# Machine-learning estimates (not simulated directly)

Calculations on amorphous Zr0.31Al0.29Hf0.23Si0.17O1.172N0.456 with ML-DFT-r2SCAN (remark: a learned potential made the glass) yield a static relative permittivity of 16.6. Calculations on amorphous Sr52Y26Si22 oxide with ML-DFT-r2SCAN (remark: a learned potential made the glass) yield a static relative permittivity of 12.9. With ML-DFT-r2SCAN, we obtain for amorphous Fe56Si33P11 oxide (remark: a learned potential made the glass) a static relative permittivity of 7.7. Calculations on amorphous (Sc2O3)0.56(Al2O3)0.44 with ML-DFT-r2SCAN (remark: a learned potential made the glass) yield a static relative permittivity of 14.8. Calculations on amorphous Ta69As18Sn13 oxide with ML-DFT-r2SCAN (remark: a learned potential made the glass) yield a static relative permittivity of 15.9. With ML-DFT-r2SCAN, we obtain for amorphous (B2O3)0.613(TeO2)0.387 (remark: a learned potential made the glass) a static relative permittivity of 7.14. With ML-DFT-r2SCAN, we obtain for amorphous (SiO2)0.7(TiO2)0.21(BaO)0.09 (remark: a learned potential made the glass) a static relative permittivity of 6.71. Calculations on amorphous (Ga2O3)0.25(SiO2)0.387(ZrO2)0.362 with ML-DFT-r2SCAN (remark: a learned potential made the glass) yield a static relative permittivity of 10.8. Calculations on amorphous In54Ga31La15 oxide with ML-DFT-r2SCAN (remark: a learned potential made the glass) yield a static relative permittivity of 16.2. Calculations on amorphous (SiO2)0.825(WO3)0.144(Al2O3)0.031 with ML-DFT-r2SCAN (remark: a learned potential made the glass) yield a static relative permittivity of 4.50. With ML-DFT-r2SCAN, we obtain for amorphous (Y2O3)0.5(Sc2O3)0.4(Ta2O5)0.1 (remark: a learned potential made the glass) a static relative permittivity of 20.1. With ML-DFT-r2SCAN, we obtain for amorphous (MgO)0.7(GeO2)0.24(ZnO)0.06 (remark: a learned potential made the glass) a static relative permittivity of 10.1. With ML-DFT-r2SCAN, we obtain for amorphous La36Te23W21Al20 oxide (remark: a learned potential made the glass) a static relative permittivity of 15.8. Calculations on amorphous Na9Sb12Te16Se63 (at.%) with ML-DFT-r2SCAN (remark: a learned potential made the glass) yield a static relative permittivity of 19.4. Calculations on amorphous Al0.71Zr0.29O1.196N0.299 with ML-DFT-r2SCAN (remark: a learned potential made the glass) yield a static relative permittivity of 13.7. With ML-DFT-r2SCAN, we obtain for amorphous (In2O3)0.613(MgO)0.387 (remark: a learned potential made the glass) a static relative permittivity of 14.8.